crystal  space group  theory  ε′(633 nm)
Cu2PtGa  I-4m2  ML-r2SCAN  -8
Cr9GePb3C4  Pm-3m  ML-r2SCAN  4
Hf3Au  P-1  ML-r2SCAN  -2
Hf2GaC  R3m  ML-r2SCAN  3